None of the values below was calculated or measured; each is a machine-learned estimate of what the named method would yield. Some random noise has been added.

For the As-on-Ge substitution at the boundary between Ge(111) and a film of ZrGe (FeB type) (remark: an idealized interface), ML-estimated r2SCAN gives the energy of segregation (dopant at the optimal interface site minus dopant in the semiconductor) as about -1.2 eV.
The ML-estimated r2SCAN prediction for the relaxed work of separation of the interface between Ni(111) and spinel-type ZnAl2O4(001) containing 3.1e14 C atoms per square centimetre (remark: not checked against measurements) is 0.9 J/m².
Using ML-estimated HSE06, we find that the binding energy (drop in energy from two distant neutral defects to one neutral pair) for Ca at a site normally held by B adjacent to an empty N lattice site in bulk hexagonal BN is 6.2 eV.
What does ML-estimated r2SCAN+rVV10 give for the work of separation after relaxation of Al3Sc(111)/B-ended HfB2(0001) (aluminium diboride structure) with C at 0.31 monolayer coverage between film and substrate (remark: this method has passed no lab check, and failed one on pairs that react)? about 3.7 J/m².
For a single Sn atom replacing Ge directly beside interstitial vanadium in SiGe, the pair binding energy (energy of the isolated neutral defects minus that of the neutral pair) expected from ML-estimated HSE06 is about 0.53 eV.
Q: What is the ML-estimated HSE06 defect binding energy (pair and separate parts all uncharged, positive means bound) for a defect pair in β-Ga2O3 with a single Zr interstitial next to interstitial Cr? A: about -0.72 eV.
Going by ML-estimated r2SCAN+rVV10, the interfacial work of separation for the interface between NiAl(110) and olivine-type BeAl2O4(100) containing an amount of F equivalent to 0.19 ML (remark: this method failed a lab check: a work of adhesion's change between two substrates) should be 1.4 J/m².
Property: segregation energy (energy change on moving the dopant from inside the semiconductor to its most stable interface site); system: the amorphous Al2Si2O7/Ge(001) interface with an interstitial Fe atom (remark: an idealized interface; a learned potential made the glass); ML-estimated r2SCAN value: -1.5 eV.
In the case of the Mo(110)/TiO2-ended cubic perovskite-type SrTiO3(001) boundary decorated with Cl at a coverage of 0.56 ML (remark: this method failed a lab check: a work of adhesion's change between two substrates), the relaxed interfacial work of separation from ML-estimated r2SCAN+rVV10 is 0.6 J/m2.
For Ge (Fd-3m) containing the Ti interstitial and the Cu-on-Ge substitution as nearest neighbours, we find the ML-estimated HSE06 neutral-state binding energy to be 2.4 eV.
For Bi on the Si sublattice where K meets SiGe(110) (remark: an idealized interface), the best-site segregation energy at the ML-estimated r2SCAN level of theory is about -1.4 eV.
Here the defect-defect binding energy for an interstitial Ta atom as a nearest neighbour of a single Ru interstitial in BN (P63/mmc) (remark: all defects neutral) is given by ML-estimated HSE06 as 2.0 eV.
According to ML-estimated HSE06, the binding energy (separated minus paired, all defects neutral) for the nearest-neighbour pair of a substitutional La atom and an interstitial Cr atom in germanium equals 2.0 eV.
With exchange and correlation described by ML-estimated r2SCAN, the relaxed work of separation (cost per unit area of detaching the film, with the impurity on the more favourable face) for Al(001) in contact with rhenium diboride-type ReB2(10-10) across an interface containing 10.8 atoms/nm² of Zr (remark: not checked against measurements) is 3.3 J/m2.
